Estimated by a model fitted to DFT

## sinoite (disilicon dinitride oxide), defect pair of a Se substitutional on O and a Sc substitutional on Si (SeO–ScSi)
ML-HSE06 results
binding energy (positive if they attract) (Sc_Si(0) + Se_O(+2) → Sc_Si–Se_O(+2)): 2.69 eV

## bixbyite indium(III) oxide, defect pair of a Mg substitutional on In and a Cu substitutional on In (MgIn–CuIn)
ML-predicted HSE06 results
binding energy (positive if they attract) (Cu_In(-1) + Mg_In(-1) → Cu_In–Mg_In(-2)): -0.17 eV

## 2H-tungsten disulfide, defect pair of a F substitutional on S and an Al substitutional on W (FS–AlW)
ML-predicted HSE06 results
binding energy (positive if they attract) (Al_W(-1) + F_S(+1) → Al_W–F_S(0)): 1.45 eV

## zinc-blende GaP [F-43m], N on P's site next to Sr on Ga's site
ML-estimated HSE06 results
binding energy (positive if they attract) (N_P(0) + Sr_Ga(-1) → N_P–Sr_Ga(-1)): 0.84 eV